ML estimates for materials that may not exist (not simulated directly).

ML-hybrid DFT (HSE06) run on AgMn₂NiO₈ (space group No. 2), (010) surface plane, from the bulk band edges finished: ionization energy = 8.17 eV
ML-r2SCAN+rVV10 run on AcNa₃S₆Y₂ (space group No. 12), (001) surface plane, from the bulk band edges finished: ionization energy = 3.89 eV
ML-DFT (r2SCAN) run on Ba₂H₂LuO₄Sc (space group No. 156), (0001) surface plane, from the bulk band edges finished: ionization energy = 3.46 eV
ML-hybrid DFT (HSE06) run on Bi12SiO20 (space group I23), (210) surface, from the bulk band edges finished: ionization energy = 6.06 eV
ML-hybrid DFT (HSE06) run on AsO₁₀SbTa₂ (space group No. 14), (112̄) surface plane, from the bulk band edges finished: ionization energy = 9.23 eV
ML-r2SCAN+rVV10 run on AsIn₂S₂ (space group No. 12), (203̄) surface plane, from the bulk band edges finished: ionization energy = 5.43 eV
ML-DFT (r2SCAN) run on Br₄Na₁₀O₃ (space group No. 139), (110) surface plane, from the bulk band edges finished: ionization energy = 3.23 eV
ML-DFT (r2SCAN) run on O₁₂Pb₃Sc₄ (space group No. 2), (101) surface plane, from the bulk band edges finished: ionization energy = 6.85 eV
ML-DFT (r2SCAN) run on DyMo₂O₉Sb (space group No. 15), (314̄) surface plane, from the bulk band edges (remark: 4f levels left out) finished: ionization energy = 7.59 eV
ML-DFT (r2SCAN) run on AgCaCl₄Cu (space group No. 8), (201̄) surface plane, from the bulk band edges finished: ionization energy = 5.69 eV
ML-r2SCAN+rVV10 run on Ag₂TeO₃ (silver(I) tellurite) (space group No. 36), (110) surface plane, from the bulk band edges finished: ionization energy = 5.68 eV
ML-hybrid DFT (HSE06) run on Ac4Be3O9 (space group P3), (01-11) surface, from the bulk band edges finished: ionization energy = 5.61 eV
ML-DFT (r2SCAN) run on Ge₂K₃Nb₄O₁₇Os (space group No. 63), (130) surface plane, from the bulk band edges finished: ionization energy = 4.59 eV
ML-DFT (r2SCAN) run on CaSeO₃ (calcium selenite) (space group No. 14), (100) surface plane, from the bulk band edges finished: ionization energy = 6.13 eV
ML-hybrid DFT (HSE06) run on C₂Mg₂O₃RaSi (space group No. 19), (001) surface plane, from the bulk band edges finished: ionization energy = 3.52 eV
ML-r2SCAN+rVV10 run on ordered Sr₀.₅Ca₁.₅O₃ (space group No. 1), (1̄11) surface plane, from the bulk band edges finished: ionization energy = 4.42 eV
ML-hybrid DFT (HSE06) run on ordered Hf₀.₅Ti₀.₅O₂ (space group No. 29), (010) surface plane, from the bulk band edges finished: ionization energy = 8.87 eV
ML-hybrid DFT (HSE06) run on ordered Sr₂CuBr₀.₇₅Cl₀.₂₅O₂ (space group No. 166), (0001) surface plane, from the bulk band edges finished: ionization energy = 6.48 eV
ML-hybrid DFT (HSE06) run on Ge₂Hf₂O₂Pd₂S₉ (space group No. 2), (100) surface plane, from the bulk band edges finished: ionization energy = 6.72 eV
ML-hybrid DFT (HSE06) run on CrF₅Mo (space group No. 14), (100) surface plane, from the bulk band edges finished: ionization energy = 6.32 eV
ML-DFT (r2SCAN) run on Cs₃HO₈Ti₂ (space group No. 11), (100) surface plane, from the bulk band edges finished: ionization energy = 4.71 eV
ML-DFT (r2SCAN) run on Ga₄O₉Sr₃ (space group No. 35), (010) surface plane, from the bulk band edges finished: ionization energy = 6.15 eV
ML-hybrid DFT (HSE06) run on Tm₂S₃ (dithulium trisulfide) (space group No. 62), (100) surface plane, from the bulk band edges (remark: 4f levels left out) finished: ionization energy = 6.49 eV
ML-DFT (r2SCAN) run on Cl₃LaO₁₂ (space group No. 176), (101̄0) surface plane, from the bulk band edges finished: ionization energy = 9.27 eV
ML-hybrid DFT (HSE06) run on ordered Zn₀.₆Cd₀.₂Hg₀.₂S (space group No. 107), (114) surface plane, from the bulk band edges finished: ionization energy = 6.44 eV
ML-DFT (r2SCAN) run on Li2Mg3SnP4 (space group I-42m), (110) surface, from the bulk band edges finished: ionization energy = 5.11 eV
ML-hybrid DFT (HSE06) run on AlAsSZn (space group No. 160), (112̄0) surface plane, from the bulk band edges finished: ionization energy = 5.84 eV
ML-hybrid DFT (HSE06) run on Mg4Te3Se (space group Pm-3m), (210) surface, from the bulk band edges finished: ionization energy = 5.32 eV
ML-DFT (r2SCAN) run on Cu₃O₈Ta₂ (space group No. 2), (011) surface plane, from the bulk band edges finished: ionization energy = 6.65 eV
ML-hybrid DFT (HSE06) run on AgAlSe₄Zn₂ (space group No. 82), (100) surface plane, from the bulk band edges finished: ionization energy = 6.60 eV
ML-r2SCAN+rVV10 run on La(H₂PO₂)₃·H₂O (space group No. 2), (010) surface plane, from the bulk band edges finished: ionization energy = 7.40 eV
ML-DFT (r2SCAN) run on LiNbF₆ (lithium hexafluoroniobate) (space group No. 225), (311) surface plane, from the bulk band edges finished: ionization energy = 10.85 eV